Values estimated by a neural network for possibly hypothetical materials.

Formula & Symmetry & Case & Functional & Remark & Result \\
\hline
Cr2CIn & R-3m, no. 166 & - & ML-r2SCAN & - & bulk modulus 120 GPa \\
Cr5NiRh6 & Immm, no. 71 & - & ML-HSE06 & - & estimated band gap 0.00 eV \\
Tl2CuAsS4 & P1 & As on Cu's site, in the growth that favours it most & ML-r2SCAN with HSE06 band edges & further charges may be stable & formation energy with Fermi level in mid gap 1.31 eV \\
YRhO3 & Pnma & - & ML-DD-r2SCANH with spin-orbit coupling & - & estimated band gap 2.45 eV \\
LuTi2N2 & Immm, no. 71 & (121) facet & ML-PBEsol & - & work function 3.06 eV \\
a-Hf0.65Si0.31Sc0.04O1.98 & - & - & ML-r2SCAN+rVV10 & a learned potential made the glass & Young's modulus 116 GPa \\
Zr2Cr4Hg2Te11 & Pmmm, no. 47 & - & ML-r2SCAN+rVV10 & - & plasma frequency 1.70 eV \\
Ba3Ir on a-ZrO2, with 7 interfacial O atoms per nm² & - & - & ML-r2SCAN & a learned potential made the glass & unrelaxed work of separation 2.81 J/m² \\
CsDy2Cu3S5 & Cmcm, no. 63 & - & ML-r2SCAN+rVV10 & - & hole mass 1.23 m_e \\
Ti2AlTa & P63/mmc, no. 194 & (0001) facet & an ML model of the study of adsorption in HSE06 (starting from r2SCAN's structures) & - & adsorption energy of H by HSE06 -1.35 eV \\
B35 CoSn(0001) on tetragonal PbTiO3(100) & - & - & ML-r2SCAN+rVV10 with HSE06 band edges & this method failed a lab check & electron barrier 0.73 eV \\
junction between InxAl1−xAs (x = 0.4375) and AlP, pseudomorphic on InP(110) & - & - & ML-HSE06 + SOC & this method failed a lab check & hole barrier from the first layer into the second 0.37 eV \\